Machine-learning estimates, not calculations

NbGe2(10-11) [P6222]/FePt(001) [P4/mmm] interface by estimated r2SCAN+rVV10 => work of separation 4.1 J/m²